Properties predicted by machine learning for real and hypothetical materials (not calculations).

With ML-r2SCAN, we obtain for SrNa2GeS4 (#121) a highest phonon frequency of 403 cm-1.
With ML-r2SCAN, we obtain for Bi6Fe4Y5I5O20 (#28) a highest phonon frequency of 743 cm-1.
Calculations on PdLi8O6 (#148) with ML-r2SCAN+U yield a highest phonon frequency of 743 cm-1.
With ML-r2SCAN+U, we obtain for Ni2FeF6 (Pbcn) a highest phonon frequency of 537 cm-1.
Calculations on BaSe2F10 (#15) with ML-r2SCAN+rVV10 yield a highest phonon frequency of 657 cm-1.
Calculations on SrBaTe4 (#125) with ML-r2SCAN+rVV10 yield a highest phonon frequency of 178 cm-1.
With ML-r2SCAN, we obtain for Rh4Zn8B (#227) a highest phonon frequency of 585 cm-1.
Calculations on HfNBr (#166) with ML-r2SCAN+rVV10 yield a highest phonon frequency of 720 cm-1.
Calculations on Co2HfY (#123) with ML-r2SCAN yield a highest phonon frequency of 237 cm-1.
Calculations on GaV3Sr2O6F4 (#11) with ML-r2SCAN+U yield a highest phonon frequency of 786 cm-1.
With ML-r2SCAN+rVV10, we obtain for Mg2BaAs2 (#164) a highest phonon frequency of 309 cm-1.
Calculations on AlIn3Mg6 (#164) with ML-r2SCAN yield a highest phonon frequency of 267 cm-1.
With ML-r2SCAN, we obtain for HfCdLi2S4 (#121) a highest phonon frequency of 437 cm-1.
Calculations on Sc2Mg2Se4S (#164) with ML-r2SCAN+rVV10 yield a highest phonon frequency of 356 cm-1.
With ML-r2SCAN, we obtain for CuSr2Cl6 (#64) a highest phonon frequency of 316 cm-1.
Calculations on RbCl (Fm-3m) with ML-r2SCAN+rVV10 yield a highest phonon frequency of 175 cm-1.